Surrogate-model predictions for materials that may not exist (not simulated directly):

trigonal Zr<sub>3</sub>N (P-3m1, trigonal) by ML-r2SCAN meta-GGA → volume 18.3 Å³ per atom
tetragonal Rh<sub>8</sub>Pt<sub>12</sub>Co<sub>4</sub>Ga<sub>3</sub> (I4/mmm, tetragonal) by ML-r2SCAN meta-GGA → volume 14.2 Å³ per atom